Formula & Symmetry & Method & Remark & Result \\
\hline
Ga1 Li1 O6 Sb1 Tl1 & R3 & ML-HSE06 & - & estimated band gap 2.56 eV \\
SiO$_{2}$ with a crystalline MoNb metal gate & - & ML-r²SCAN & a learned potential made the glass; this method failed a lab check & gate electrode EWF 4.05 eV \\
interface of SiGe (68.75% Ge) with SiGe (15.625% Ge) (substrate: Si$_{0.59375}$Ge$_{0.40625}$(110)) & - & ML-HSE06+SOC & this method failed a lab check & valence band lineup (Si$_{0.3125}$Ge$_{0.6875}$ measured from Si$_{0.84375}$Ge$_{0.15625}$) 0.45 eV \\
In2SiS5 & P1 & ML-r²SCAN+rVV10 & - & electron effective mass 0.35 m0 \\
C$_{6}$H$_{8}$MnN$_{10}$O$_{2}$ & Aea2 & ML-r²SCAN & - & low-frequency dielectric constant 4.69 \\
B1 F12 Sc7 & Cm & ML-r²SCAN+rVV10 & - & estimated band gap 0.00 eV \\
Mg1 N2 Ti1 & Pna2$_{1}$ & ML-r²SCAN & - & ε$_{∞}$ (r2SCAN) 6.06 \\
(010)-oriented O6 Ra3 W1 surface & C2/c & ML-r²SCAN+rVV10 & - & ionization energy 3.61 eV \\
monolayer MoSi2N4 on NiAl(110) & - & ML-r²SCAN+rVV10 with HSE06 band edges & this method failed a lab check & electron injection barrier 1.02 eV \\
interface of InAlN (37.5% In) with InAlN (12.5% In) (substrate: ZnO(10$\bar{1}$0)) & - & ML-HSE06+SOC & this method failed a lab check & valence band lineup (In$_{0.375}$Al$_{0.625}$N measured from In$_{0.125}$Al$_{0.875}$N) 0.28 eV \\
N1 Na1 O1 & P2$_{1}$/c & ML-r²SCAN & without LO-TO splitting & top zone-centre optical mode 1421 cm⁻¹ \\
(100)-oriented spinel LiIr$_{2}$O$_{4}$ surface & - & ML-r²SCAN & - & WF 4.74 eV \\
Pnma GdScO3(100) on P21/c La2SiO5(010), fit 3 & - & ML-r²SCAN+rVV10 & this method failed a lab check & work of separation W$_{sep}$ 1.46 J m-2 \\
Ga1 Ho1 Pt1 & P$\bar{6}$2m & ML-r²SCAN & - & bulk resistivity at room temperature 42.3 μΩ·cm \\
(2$\bar{1}$$\bar{1}$2)-oriented In1 Sb1 Si2 Te6 surface & P312 & ML-r²SCAN+rVV10 & - & ionization energy 5.17 eV \\
Zn2NiAsO6 & P21/c & ML-r²SCAN+U & - & electron effective mass 4.2 m0 \\